{"formula": "Zr₃IrEr₃Si₂", "sg": "P6̄2m, no. 189", "xc": "ML-r2SCAN", "E_f [eV per atom]": -0.7}
{"formula": "MnCuNi₆", "sg": "Fm3̄m, no. 225", "xc": "ML-r2SCAN", "E_f [eV per atom]": -0.1}